Estimates, from a fitted model

For each compound: ML-estimated average volume per atom [Å³]; ML-estimated bulk modulus [GPa]; ML-estimated heat conductivity [W/(m K)]; ML-estimated Young's modulus E [GPa]
CuRb2O2: 21, 36.1, 1.72, 40
Sr3InAs3: 29, 43.1, 1.21, 63
HfH2SO6: 11.1, 61, 2.47, 79
Li2HC2O2N2Br: 13.6, 18.5, 1.70, 27
NiHoSi: 16.7, 117, 14.4, 170
HgCoSCl: 21, 36.7, 1.52, 44
NiTa3: 16.2, 233, 10.5, 280
NaH5C5: 10.2, 12.7, 2.49, 17
V4Nd2O11: 12.3, 117, 2.53, 150
Hg4Al3NdO10: 13.3, 122, 1.52, 110
CoGeF6: 12.2, 27.8, 3.40, 69
Pr2I3Ge5: 28, 38.5, 5.9, 46
Ga0.4B0.6N: 8.5, 252, 26.0, 420
SrP4O10: 13.3, 48.3, 2.18, 68
InLiDy4: 27, 47.0, 2.60, 62
NaRbV2O4F4: 14.6, 33.7, 1.40, 47
NiLu2: 22, 69, 5.8, 65
AsW5O17: 13.7, 92, 2.95, 130
Hg3Br2O2: 22, 47.9, 0.79, 31
Tl2MnNaF6: 15.4, 46.4, 0.93, 50
BBrO: 21, 11.6, 4.61, 20
CsH4S3C4N2Br: 17.2, 9.1, 1.35, 13
Li2PbCa2: 26, 26.9, 24.3, 39
Ba9Li38: 31, 10.6, 17.6, 10
NdSi2Re2: 17.4, 155, 14.6, 220
cubic Cr2LiB3O8 (F-43m): 9.1, 138, 6.0, 190
Zn3P4H24Si6N2O12: 11.3, 20.5, 1.81, 30
Na0.9H0.1YbSe2: 24, 46.8, 1.42, 57
H5C6SBr: 12.2, 9.5, 2.40, 11
Ge2NdPd2: 18.6, 114, 20.7, 120
Al2SnY: 21, 72, 33.1, 100
Tl2Se3O6: 17.6, 27.8, 1.01, 31